Machine-learning estimates for real and hypothetical materials.

[ML-DFT-r2SCAN] monoclinic MoBiO₅ (space group C2/c): K_0 = 38.7 GPa
[ML-DFT-r2SCAN] monoclinic CsPt₈ (space group C2/m): shear elastic modulus = 38.9 GPa